Neural-network predictions for materials that may not exist (not simulated directly).

Calculations on monoclinic CrMnMg2Se2O12 (P21) with ML-r2SCAN+U and HSE06 yield a largest harvesting figure of 0.98 GPa. Calculations on cubic B4SbAs3 (P-43m) with ML-r2SCAN+rVV10 and r2SCAN yield a largest harvesting figure of 0.38 GPa. With ML-DFT-r2SCAN, we obtain for tetragonal AlNaPo2 (I-42d) a largest harvesting figure of 2.64 GPa. Calculations on tetragonal NiNa2GeO4 (P4322) with ML-r2SCAN+U and HSE06 yield a largest harvesting figure of 0.11 GPa. Calculations on Na4Al3Ge3O12I (P-43n) with ML-DFT-r2SCAN yield a largest harvesting figure of 1.45 GPa. Calculations on monoclinic SiGeTe2As (C2) with ML-DFT-r2SCAN yield a largest harvesting figure of 0.21 GPa. With ML-DFT-r2SCAN, we obtain for tetragonal In2Cd8Se5S6 (P4122) a largest harvesting figure of 0.23 GPa. With ML-r2SCAN+rVV10 and r2SCAN, we obtain for cubic HfInAg3Te4 (P-43m) a largest harvesting figure of 0.31 GPa.